Provenance: each value below was estimated by a machine-learned model emulating the named method, and none was calculated or measured. Some random noise has been added.

For the V(110)/LaAlO3(11-20) junction incorporating 0.92 ML of carbon (remark: not checked against measurements), the relaxed separation energy per unit area at the surrogate DFT (r2SCAN) level of theory is 0.8 J/m².
Within surrogate r2SCAN+rVV10, the work of separation (relaxed separated slabs minus the joined interface, per unit area, with the impurity on its preferred side) for Ni(111) deposited over oxygen at 0.67 monolayer coverage on β-silicon nitride-type Si3N4(0001) (remark: this method failed its lab check) comes to 1.6 J/m².
Based on surrogate r2SCAN+rVV10, the interfacial work of separation for a film of Ag(111) on W2C(111) with 8.2 atoms/nm² of sulfur at the interface (remark: this method has passed no lab check, and failed one on pairs that react) is estimated at 1.0 J/m².
Checked the surrogate DFT (r2SCAN) impurity-modified work of separation for the Ni(001)/YF3(111) interface with magnesium at 11.8 atoms per nm² (remark: not checked against measurements) and got about 0.6 J/m².
When a layer of Pt(111) on a substrate of ReO3(110) with oxygen at a dose of 6.3e14 cm^-2 sandwiched between them (remark: not checked against measurements) is treated with surrogate DFT (r2SCAN), the relaxed separation work (lower of the values for leaving the impurity on the film or on the substrate) is 0.2 J/m².
This section concerns a film of Pt(001) on TeO2(101) with aluminum at a dose of 6.2e14 cm^-2 at the interface (remark: not checked against measurements), whose relaxed separation work in surrogate DFT (r2SCAN) is about 2.48 J/m².
Property: work of separation (relaxed, with the impurity staying on whichever surface gives the lower energy); system: the Au(111)/ReO3(110) boundary decorated with boron at an areal density of 5.1 nm^-2 (remark: not checked against measurements); surrogate DFT (r2SCAN) value: 0.6 J/m².
Estimated relaxed work of separation (cost per unit area of detaching the film, with the impurity on the more favourable face) for Ni(111)/ZnAl2O4(001) with sulfur at a dose of 8.5e14 cm^-2 between film and substrate (remark: not checked against measurements) (surrogate DFT (r2SCAN)): 0.4 J/m².
For the relaxed work of separation (impurity left on the energetically preferred surface) for NiAl(110) on ThO2(111) with carbon at a dose of 5.3e14 cm^-2 trapped beneath the film (remark: not checked against measurements), the surrogate DFT (r2SCAN) value is 0.2 J/m².
Going by surrogate DFT (r2SCAN), the relaxed adhesion energy (work per area to split the interface, minimized over which surface keeps the impurity) for the Rh(001)/CaTiO3(100) interface with 9.8 sulfur atoms per square nanometre (remark: not checked against measurements) should be 0.06 J/m².
Q: What is the surrogate r2SCAN+rVV10 impurity-modified work of separation for Pd(111) on TiN(001) with sulfur at a dose of 4.5e14 cm^-2 where the two meet (remark: this method has passed no lab check, and failed one on pairs that react)? A: 1.8 J/m².
Applied to Au(001) deposited over hydrogen impurities at 7.0e14 cm⁻² on Li2SiO3(100) (remark: this method failed a lab check: a work of adhesion's change between two substrates), surrogate r2SCAN+rVV10 gives the relaxed adhesion energy (work per area to split the interface, minimized over which surface keeps the impurity) as about 0.4 J/m².
For a system consisting of Sn-terminated SrSnO3(010) covered first with 10.2 titanium atoms per square nanometre and then with Co(0001) (remark: this method failed a lab check: a work of adhesion's change between two substrates), the surrogate r2SCAN+rVV10 relaxed work of separation (impurity left on the energetically preferred surface) is 3.22 J/m².
